Estimates, from a fitted model

Columns: ML-estimated elastic constant C44 [GPa]; ML-estimated bulk modulus [gigapascals]; ML-estimated Young's modulus [GPa]; ML-estimated Debye temperature [kelvins]
Sc2Ni3 47.9 130 140 360
YSb2H5O7 (space group P63mc) 17.8 38 49 310
hexagonal Zr₀.₈₅Sc₀.₁₅ (space group P6₃/mmc, hexagonal) 34.0 80 100 290
BeLi₂SBr₈ 5.5 11 13 140
BH₄ 1.51 4.8 7.7 250
cubic Si₇Sn (space group Fm3̄m, cubic) 59 80 120 460
Mn₂₃B₆ 141 180 270 540
Fe2SiWO8 57 150 160 480
Si₀.₉₁Sn₀.₀₉ 67 90 130 510
MnSr₂H₄O₆ 31.8 71 90 410
Ga₂BaIF₇ 16.3 37 45 240
PtCu₂Al 92 170 160 310
Rh0.9977Zn0.0023 (space group Fm-3m) 188 270 370 500
Fe₀.₅₂Mn₀.₄₈ 144 130 210 440
Eu6Te2Se3O10 32.9 90 100 270
Fe₂HfB₂C 130 240 330 530
cubic Ni₀.₉₇₅Sn₀.₀₂₅ (space group Fm3̄m, cubic) 123 180 210 450
cubic MnCu₂F (space group Fm3̄m, cubic) 55 100 100 310
Nb₃.₂₂Al₀.₇₈ 38.6 180 140 300
IrPd 163 270 310 360
HoAs₂Rh₂C 51 150 160 300
KCs₂Cl₃ 5.7 17 22 170
Co1.72Fe2.28 119 180 220 470
La₃P 28.6 45 68 200